{"compound": "In0.4375Ga0.5625P/In0.75Al0.25As0.1875P0.8125 on AlAs(001)", "method": "ML-HSE06 + SOC", "remark": "this method failed a lab check", "hole barrier from the first layer into the second [eV]": -0.07}